Machine-learning estimates, not calculations

1. LaAlO3, Co atom at an interstitial site with charge +3, rhombohedral: estimated r2SCAN migration enthalpy 2.6 eV
2. crystalline InGaZnO4, with Ga and Zn ordered in rows, Ti at a site normally held by Zn in the first coordination shell of Mn on the Ga sublattice: ML-estimated HSE06 (remark: shallow levels aren't counted) +3/+2 level, VBM-referenced 0.46 eV
3. 3C-SiC, B substituting for C next to Ga substituting for C: ML-predicted HSE06 (remark: shallow levels aren't counted) transition level above valence band (0/-1) 1.42 eV
4. wurtzite ZnO, Nb on the Zn sublattice and Mg on the Zn sublattice side by side: surrogate HSE06 binding energy (positive if they attract) (Mg_Zn(0) + Nb_Zn(+3) → Mg_Zn–Nb_Zn(+3)) 0 eV
5. wurtzite aluminum nitride (P63mc), defect pair of vanadium in an interstitial position and H in an interstitial position: ML-hybrid DFT (HSE06) E_bind (energy released on pairing) for H_i• + vanadium_i• -> (H_i–vanadium_i)•• 0.88 eV
6. monoclinic ZrO2 (P21/c), Ag occupying one Zr site next to one Sr atom in place of a host Zr atom: estimated HSE06 fixed-charge binding energy (q = -5) -0.79 eV
7. germanium, diffusing Se interstitials in charge state +2: ML-predicted r2SCAN diffusion barrier 1.21 eV
8. bixbyite Y2O3, Ca_Y-Li_i complex: surrogate HSE06 complex binding energy, Ca_Y(-1) + Li_i(+1) → Ca_Y–Li_i(0) 0.47 eV
9. monoclinic HfO2 (P21/c), Y replacing a Hf atom next to a N atom at an interstitial site: surrogate HSE06 energy lowering upon pairing, Y_Hf(-1) + N_i(-3) → Y_Hf–N_i(-4) -0.35 eV
10. ceria (CeO2) (Fm-3m), substitutional fluorine on the oxygen sublattice next to the cerium vacancy: estimated HSE06 (remark: shallow levels aren't counted) (0/-1) level measured from the valence band maximum 1.29 eV
11. diamond, Al occupying one C site directly beside an interstitial Li atom: ML-estimated HSE06 neutral binding energy 5.63 eV
12. α-quartz SiO2, interstitial H atom, q = +1: surrogate r2SCAN hopping barrier for long-range diffusion 0.59 eV
13. ZB InP, Si in place of one In atom paired with a N interstitial: estimated HSE06 binding energy (positive if they attract) (Si_In(+1) + N_i(0) → Si_In–N_i(+1)) 0.51 eV
14. bromellite (BeO), 1NN complex of a single Cl interstitial with H at an interstitial site: surrogate HSE06 pair binding energy for a Fermi level at mid-gap 1.44 eV
15. tetragonal SrTiO₃, pair made of a beryllium interstitial and a vanadium interstitial: ML-HSE06 hybrid DFT (remark: shallow levels aren't counted) (3+/4+) charge transition level above the VBM 2.49 eV
16. α-Al2O3, interstitial K next to interstitial N: surrogate HSE06 (remark: shallow levels aren't counted) transition level for +1/0 relative to the VBM 3.11 eV